1. W2Sb2O11 [P63mc, No. 186]: ML-r2SCAN+rVV10 shifted to the HSE06 gap index of refraction for c-polarized light (589 nm) 2.01